Machine-learning estimates for real and hypothetical materials:

- ReTeSe [I222]: ML-r²SCAN+rVV10 predicted lowest direct energy gap with spin–orbit effects 0.61 eV
- Cs2Sm6N2Te7 [C2/m]: ML-HSE06 (remark: 4f levels left out) predicted lowest direct energy gap with spin–orbit effects 1.31 eV
- Cs2Ti(AtO3)6 [R-3]: ML-HSE06 predicted lowest direct energy gap with spin–orbit effects 3.29 eV
- BaSrFeSbO6 [R3]: ML-r²SCAN predicted lowest direct energy gap with spin–orbit effects 2.01 eV
- Rb3Ca3SmInSb5 [P-1]: ML-HSE06 (remark: 4f levels left out) predicted lowest direct energy gap with spin–orbit effects 1.17 eV
- MnSF6 [R-3]: ML-r²SCAN predicted lowest direct energy gap with spin–orbit effects 3.96 eV
- BaCaBiAt [R3m]: ML-r²SCAN+rVV10 predicted lowest direct energy gap with spin–orbit effects 0.93 eV
- Ca4TeSeS2 [R-3m]: ML-r²SCAN+rVV10 predicted lowest direct energy gap with spin–orbit effects 2.14 eV
- PdThS2 [P3m1]: ML-HSE06 predicted lowest direct energy gap with spin–orbit effects 2.27 eV
- Na2TeO3 [P2_1/c]: ML-HSE06 predicted lowest direct energy gap with spin–orbit effects 4.45 eV
- Al4As2Se3 [P2_1]: ML-HSE06 predicted lowest direct energy gap with spin–orbit effects 2.55 eV
- Tl3VSe2S2 [Fmm2]: ML-HSE06 predicted lowest direct energy gap with spin–orbit effects 1.95 eV
- K2HgZnF6 [Fm-3m]: ML-HSE06 predicted lowest direct energy gap with spin–orbit effects 4.26 eV
- GaLa2IO6 [R3]: ML-HSE06 predicted lowest direct energy gap with spin–orbit effects 3.20 eV
- Ag2CdGeS2Se2 [Fmm2]: ML-HSE06 predicted lowest direct energy gap with spin–orbit effects 1.10 eV
- Be2SnTe4 [P-42m]: ML-HSE06 predicted lowest direct energy gap with spin–orbit effects 0.34 eV
- Cs2SeBr4Cl2 [I4/mmm]: ML-r²SCAN+rVV10 predicted lowest direct energy gap with spin–orbit effects 2.20 eV
- ThI2Cl2 [C2/m]: ML-HSE06 predicted lowest direct energy gap with spin–orbit effects 3.54 eV
- LiTlErCl5 [C2/c]: ML-r²SCAN+rVV10 (remark: 4f levels left out) predicted lowest direct energy gap with spin–orbit effects 4.62 eV
- Na2SrPbBr6 [R3]: ML-r²SCAN+rVV10 predicted lowest direct energy gap with spin–orbit effects 3.57 eV
- KZnRhF6 [Imma]: ML-r²SCAN predicted lowest direct energy gap with spin–orbit effects 1.72 eV
- CsNa4Br5 [C2/m]: ML-HSE06 predicted lowest direct energy gap with spin–orbit effects 5.15 eV
- TlPaCl6 [R-3]: ML-r²SCAN+rVV10 predicted lowest direct energy gap with spin–orbit effects 2.34 eV
- Rb2SiSe3O12 [R-3m]: ML-HSE06 predicted lowest direct energy gap with spin–orbit effects 3.45 eV
- Cs2PoO3 [Cmme]: ML-HSE06 predicted lowest direct energy gap with spin–orbit effects 4.22 eV
- Zr2Pd2SnGe [Pm]: ML-r²SCAN predicted lowest direct energy gap with spin–orbit effects 0.63 eV
- Ba6TeSe2S3 [C2/m]: ML-r²SCAN+rVV10 predicted lowest direct energy gap with spin–orbit effects 2.03 eV
- NaCaBi [P-62m]: ML-r²SCAN+rVV10 predicted lowest direct energy gap with spin–orbit effects 0.29 eV
- KHoW2O8 [P2/c]: ML-r²SCAN (remark: 4f levels left out) predicted lowest direct energy gap with spin–orbit effects 4.03 eV
- Sr6N3IBr2 [P-3m1]: ML-r²SCAN+rVV10 predicted lowest direct energy gap with spin–orbit effects 2.20 eV
- K3LiSe2 [R-3m]: ML-HSE06 predicted lowest direct energy gap with spin–orbit effects 2.90 eV
- PSe2F9 [P-1]: ML-r²SCAN+rVV10 predicted lowest direct energy gap with spin–orbit effects 4.29 eV